Estimates from a network trained on simulations for possibly hypothetical materials

We ran ML-r2SCAN on LaCuAl2Ga [P-62m] and found that its modulus of elasticity in shear is 57 GPa. When Ca6Mg3Cu23Au [Imm2] is calculated with ML-r2SCAN, the modulus of elasticity in shear is 34.5 GPa. When Au2Zn8Ga [C2/m] is calculated with ML-r2SCAN, the modulus of elasticity in shear is 25.5 GPa. When Al7Ba2Si [P4mm, No. 99] is calculated with ML-r2SCAN, the modulus of elasticity in shear is 39.2 GPa. When Sr2Ba8SeO13 [Pnma, No. 62] is calculated with ML-r2SCAN, the modulus of elasticity in shear is 36.2 GPa. When KNdPdO3 [C2/m] is calculated with ML-r2SCAN, the modulus of elasticity in shear is 45.4 GPa. When TaCa5N4F2 [Amm2, No. 38] is calculated with ML-r2SCAN, the modulus of elasticity in shear is 35.4 GPa. We ran ML-r2SCAN+rVV10 on CdLu3Cl9F6 [P-1, No. 2] and found that its modulus of elasticity in shear is 11.3 GPa. When Sn3Nb [Cmce, No. 64] is calculated with ML-r2SCAN, the modulus of elasticity in shear is 42.0 GPa. We ran ML-r2SCAN+rVV10 on Pb2Pt2Pd [R-3m, No. 166] and found that its modulus of elasticity in shear is 30.2 GPa. When Zr3Bi2I [Cmcm] is calculated with ML-r2SCAN, the modulus of elasticity in shear is 34.8 GPa. We ran ML-r2SCAN on Zn5Mg4Sc [P4/mmm, No. 123] and found that its modulus of elasticity in shear is 33.9 GPa. When GaAuBa [P63/mmc, No. 194] is calculated with ML-r2SCAN, the modulus of elasticity in shear is 14.0 GPa. We ran ML-r2SCAN on GaIn2ZnBe2As3Se3 [Pmm2, No. 25] and found that its modulus of elasticity in shear is 36.2 GPa. We ran ML-r2SCAN on Rb2XeF8 [Imm2, No. 44] and found that its modulus of elasticity in shear is 8.1 GPa. We ran ML-r2SCAN on Y3La5O12 [I212121, No. 24] and found that its modulus of elasticity in shear is 50 GPa. When TcCa2C3H [P32] is calculated with ML-r2SCAN+rVV10, the modulus of elasticity in shear is 42.2 GPa. When BaGeB2S6 [P1, No. 1] is calculated with ML-r2SCAN+rVV10, the modulus of elasticity in shear is 32.1 GPa. When W7MoTi9C16 [Pm, No. 6] is calculated with ML-r2SCAN, the modulus of elasticity in shear is 214 GPa. When Hg9Na2Rb3 [Immm, No. 71] is calculated with ML-r2SCAN, the modulus of elasticity in shear is 6.3 GPa. When Y6Sn2Te8PtRh6 [F-43m] is calculated with ML-r2SCAN, the modulus of elasticity in shear is 36.8 GPa. When Ba36CrSb8Pd28 [Cmmm, No. 65] is calculated with ML-r2SCAN, the modulus of elasticity in shear is 15.7 GPa. When SnHg2La [P4/mmm, No. 123] is calculated with ML-r2SCAN, the modulus of elasticity in shear is 26.0 GPa. We ran ML-r2SCAN+rVV10 on Y6GaTe3Ag2 [C2/m, No. 12] and found that its modulus of elasticity in shear is 30.9 GPa.